At the ML-r2SCAN shifted to the HSE06 gap level, Rb3LiOsRuCl6F6 (P312) shows a refractive index at 589 nm (across c) of 1.75. At the ML-r2SCAN meta-GGA level, Sr2La3Mg18Sc4 (P-62m) shows a resistivity times mean free path along best axis of 19.8 ×10⁻¹⁶ Ω m².